Surrogate-model predictions for materials that may not exist.

Ta2B on AlGaN2(0001) / ML-r2SCAN with HSE06 band edges (remark: this method failed a lab check) / electron barrier: 1.06 eV